Approximate values from a learned model for real and hypothetical materials (not first-principles results)

1. amorphous Si62Al23Ta15 oxide: ML-HSE06 (remark: a learned potential made the glass) estimated energy gap including band tails 5.07 eV
2. Te-Se-Sb glass (31 at.% Se and 21 at.% Sb, balance Te): ML-r2SCAN+D3 (remark: a learned potential made the glass) estimated bandgap energy with band tails omitted 0.93 eV
3. titanium silicon scandium oxide glass (Ti<sub>0.48</sub>Si<sub>0.46</sub>Sc<sub>0.06</sub>O<sub>1.97</sub>): ML-HSE06 (remark: a learned potential made the glass) estimated energy gap including band tails 4.37 eV
4. amorphous Si63Sc26Sr7Mg4 oxide: ML-HSE06 (remark: a learned potential made the glass) estimated energy gap including band tails 5.64 eV